Predictions of a model fitted to DFT (not first-principles results)

glassy (In2O3)0.481(SnO2)0.385(ZnO)0.133 by ML-r2SCAN+rVV10 (remark: a learned potential made the glass) → Young's modulus 112 GPa
glassy (HfO2)0.64(ZrO2)0.24(SiO2)0.12 by ML-r2SCAN+rVV10 (remark: a learned potential made the glass) → Young's modulus 137 GPa
glassy Si0.72Y0.28O0.93N0.62 by ML-r2SCAN+rVV10 (remark: a learned potential made the glass) → Young's modulus 127 GPa
glassy (SnO2)0.802(Ga2O3)0.108(In2O3)0.09 by ML-r2SCAN+rVV10 (remark: a learned potential made the glass) → Young's modulus 127 GPa
amorphous Al47Zr42Pd11 oxide by ML-r2SCAN+rVV10 (remark: a learned potential made the glass) → Young's modulus 138 GPa
amorphous La35Te65 by ML-r2SCAN+rVV10 (remark: a learned potential made the glass) → Young's modulus 36.4 GPa
glassy In9Ta4Sb9Se78 by ML-r2SCAN+rVV10 (remark: a learned potential made the glass) → Young's modulus 19.3 GPa
glassy Hf21As31Sb9Te39 by ML-r2SCAN+rVV10 (remark: a learned potential made the glass) → Young's modulus 32.6 GPa
amorphous Y72Zr16Ni12 oxide by ML-r2SCAN+rVV10 (remark: a learned potential made the glass) → Young's modulus 116 GPa
amorphous Hf89Ge11 oxide by ML-r2SCAN+rVV10 (remark: a learned potential made the glass) → Young's modulus 142 GPa
amorphous Hf84Mg16 oxynitride with 39% N by ML-r2SCAN+rVV10 (remark: a learned potential made the glass) → Young's modulus 159 GPa
glassy (WO3)0.58(SiO2)0.42 by ML-r2SCAN+rVV10 (remark: a learned potential made the glass) → Young's modulus 42.0 GPa